Approximate values from a learned model for possibly hypothetical materials

compound & space group & functional & high-frequency relative permittivity \\
\hline
IrV$_3$O$_9$ & C2/c & ML-DFT-HSE06 & 5.6 \\
Ba$_2$Al$_3$O$_6$ & I$\bar{4}$3m & ML-r²SCANh & 4.0 \\